{"compound": "BaSr2Sc5Al3As4Pd3", "space_group": "P-4m2, no. 115", "method": "ML-HSE06 hybrid DFT", "estimated E_gap [eV]": 0.00}